Calculated results with some random noise added

crystal & symmetry & case & functional & binding energy (positive if they attract) (Sc_Zr(-1) + H_i(-1) → Sc_Zr–H_i(-2)) [eV] \\
\hline
monoclinic O2Zr & P21/c, No. 14 & H_i-Sc_Zr pair & approximate HSE06 & -0.04 \\